Estimated by a model fitted to DFT

Calculations on the fcc Rh(110)/tetragonal TaTe4(100) interface with ML-predicted r2SCAN+rVV10 yield a W_sep of 2.32 J/m².

Calculations on the tetragonal TiH2(112)/fluorite CaF2(110) interface with ML-predicted r2SCAN+rVV10 (remark: this method failed a lab check: work of separation) yield a W_sep of 0.92 J/m².

Calculations on F-43m TiCoSb(110) on P42/nmc HgI2(001) with ML-predicted r2SCAN+rVV10 yield a W_sep of 1.52 J/m².

Calculations on Fm-3m Ag(110) on Fm-3m Pd(111) with ML-predicted r2SCAN+rVV10 yield a W_sep of 2.77 J/m².

Calculations on the marcasite-type NiSb2(110)/hexagonal Be(0001) interface with ML-predicted r2SCAN+rVV10 yield a W_sep of 2.12 J/m².

Calculations on the cubic ZrIr3(111)/L21 Co2MnAl(110) interface with ML-predicted r2SCAN+rVV10 yield a W_sep of 4.7 J/m².

Calculations on the hexagonal BaAgSb(0001)/rhombohedral Fe2O3(0001) interface with ML-predicted r2SCAN+rVV10 yield a W_sep of 1.5 J/m².

Calculations on the tetragonal InGaP2(100) [zincblende (110)]/fluorite CaF2(110) interface with ML-predicted r2SCAN+rVV10 yield a W_sep of 0.82 J/m².

Calculations on the cubic TaN(100)/cubic CaS(100) interface with ML-predicted r2SCAN+rVV10 (remark: this method failed a lab check: work of separation) yield a W_sep of 0.83 J/m².

Calculations on the cubic CoSi2(110)/TaN(10-11) (P-6m2) interface with ML-predicted r2SCAN+rVV10 yield a W_sep of 4.17 J/m².

With ML-predicted r2SCAN+rVV10, we obtain for the L12 Ni3Si(100)/tetragonal TiAl3(112) interface a W_sep of 4.69 J/m².

With ML-predicted r2SCAN+rVV10, we obtain for P63/mmc NiAs(10-11) on P4/nmm PbBrF(001) (remark: this method failed a lab check: work of separation) a W_sep of 0.55 J/m².

With ML-predicted r2SCAN+rVV10, we obtain for C2/m NbSb2(10-1) on P-6m2 LiPd(10-11) a W_sep of 1.96 J/m².

Calculations on the tetragonal Pd4S(110)/hexagonal YGa2(0001) interface with ML-predicted r2SCAN+rVV10 yield a W_sep of 3.97 J/m².

With ML-predicted r2SCAN+rVV10, we obtain for the orthorhombic HfSi2(010)/B2 HoMg(110) interface a W_sep of 3 J/m².

Calculations on the fluorite-type PtIn2(111)/cubic LaH2(111) interface with ML-predicted r2SCAN+rVV10 yield a W_sep of 1.4 J/m².